These calculated values have been blurred a little, so none is exact

Within approximate HSE06, N substituting for O next to Nb substituting for Hf in m-HfO2 is found to have a pair binding energy for a Fermi level at the conduction band's bottom of -0.78 eV.

Be at a Ga site next to Mn substituting for Ga in wurtzite GaN was studied in approximate HSE06, where its defect-pair binding energy for Be_Ga(-1) + Mn_Ga(0) → Be_Ga–Mn_Ga(-1) equals 0.2 eV.

A single Ga atom replacing Si and the Be-on-Si substitution on neighbouring sites in 4H-SiC (P63mc) was studied in approximate HSE06, where its binding energy (positive if they attract) (between neutral defects) equals 0.48 eV.

Within approximate HSE06, interstitial Li beside Li on the Ga site in beta-Ga2O3 (C2/m) is found to have a pair binding energy at total charge +1 of 0.97 eV.

A vacancy on the O site next to a V_Zr vacancy in HfZrO4 (Pc) (an ordered alloy) was studied in approximate HSE06 (remark: the host may rearrange around v_O–v_Zr(+2); a lower state of v_O–v_Zr(+2) may be missing; v_Zr(0) can rearrange into a lower defect; the host may rearrange around v_Zr(0); v_Zr can rearrange into a lower defect), where its complex binding energy for total charge +2 equals 1.08 eV.

F on O's site next to Hf on Al's site in alpha-Al2O3 was studied in approximate HSE06, where its binding energy associated with F_O(-1) + Hf_Al(-1) → F_O–Hf_Al(-2) equals 2.32 eV.

The Al_Si-Au_Si complex in silicon was studied in approximate HSE06, where its charge-neutral pair binding energy equals 1.2 eV.

Na occupying one Zn site next to substitutional N on the O site in wurtzite ZnO was studied in approximate HSE06 (remark: a level of Na_Zn may be missing), where its stabilization energy of the pair in N_O(0) + Na_Zn(-1) → N_O–Na_Zn(-1) equals 0.51 eV.

Within approximate HSE06, Ca on Zr's site next to Mg on Zr's site in baddeleyite (ZrO2) (remark: the host may rearrange around Ca_Zr–Mg_Zr(0); the host may rearrange around Ca_Zr(0)) is found to have a binding energy of the neutral pair of 1 eV.